Estimated by a model fitted to DFT

Task: estimate the estimated r2SCAN+rVV10 result for Cmcm CaAg(001) on Pnma LaInO3(110) (remark: this method failed a lab check: work of separation).
Answer: work per unit area to separate the interface into two free surfaces 1.83 J/m^2

Q: What does estimated r2SCAN+rVV10 give for the interface between Al<sub>3</sub>Sc(111) and rock salt-type MgO(110) (remark: this method failed a lab check: a work of adhesion's change between two substrates)?
A: The reversible work per unit area to separate the interface into two free surfaces is 1.7 J/m^2.